## Cu [Fm-3m], dilute Si solute
ML-r2SCAN meta-GGA results
heat of solution with respect to the pure elemental solute: -0.22 eV